{"formula": "CsRbS2", "sg": "Pnma", "xc": "ML-r²SCAN+rVV10", "elastic constant (C13) [GPa]": 12}